Neural-network predictions for known or invented materials (not first-principles results):

Q: What does ML-r²SCAN give for amorphous SiO2/HfO2 with an oxide layer of 75% Ba and 25% Tc (remark: a learned potential made the glass; this method failed a lab check; the HfO2 is largely crystalline)?
A: The threshold voltage shift is -1.055 V.

Q: What does ML-r²SCAN give for platinum in hexagonal close-packed cobalt at 700 K?
A: The free energy of solute segregation to grain boundaries is -0.24 eV.

Task: estimate the ML-G0W0 with spin-orbit coupling result for Na2Ga2Cu2Si2S9 [P-3m1].
Answer: predicted band gap Eg 2.29 eV

Q: What does ML-r²SCAN give for Ca3Sc2InO6 [Pmmm]?
A: The shear modulus is 67 GPa.

Q: What does ML-r2SCAN+U give for Ti and Mg on each other's sites in TiMgO3 [P21/c] (charge: 0)?
A: The ΔE for site exchange of a nearby atom pair is 0.92 eV.

Task: estimate the ML-r²SCAN result for langbeinite-type Rb2Ca2(SO4)3.
Answer: predicted band gap Eg 6.17 eV

Q: What does ML-r2SCAN+rVV10 with HSE06 band edges give for Os(0001) deposited on Ga2O3(100) (β-gallia type)?
A: The n-type Schottky barrier height is 0.62 eV.

Task: estimate the ML-r2SCAN+rVV10 result for Sc5Zr4N10 [Pm, No. 6].
Answer: ΔHf -2.06 eV/atom

Task: estimate the ML-r²SCAN result for the (10-14) surface of Pb3HgRu4O14 [R-3m].
Answer: specific surface energy 1.00 J/m²

Task: estimate the ML-HSE06 result for SrTb2S4 [Pnma, No. 62] (remark: 4f levels left out).
Answer: predicted band gap Eg 2.62 eV

Q: What does ML-r2SCAN with HSE06 band edges give for a native Ge interstitial in SrGe4O9 [P-6c2, No. 188] (remark: further charges may be stable)?
A: The charge-state transition level (+1/0) referenced to the VBM is 4.17 eV.

Q: What does ML-RPBE give for the (100) VNi20Al2B6 surface [Fm-3m, No. 225]?
A: The S adsorption energy (RPBE) is -2.19 eV.